These calculated values have been blurred a little, so none is exact

Compound; Case; Theory; Remark; Result
polar orthorhombic HfO2; vacancy of Hf next to a vacancy of O; approximate HSE06; "the host may rearrange around v_Hf–v_O(+2); a lower state of v_Hf–v_O(+2) may be missing; v_Hf(0) can rearrange into a lower defect; the host may rearrange around v_Hf(0); v_Hf can rearrange into a lower defect"; binding energy (Fermi level at the host's own trapped hole's level) 1.23 eV
3C-SiC; O on C's site next to O on C's site; approximate HSE06; -; fixed-charge binding energy for O_C(+2) + O_C(+2) → O_C–O_C(+4) -1.63 eV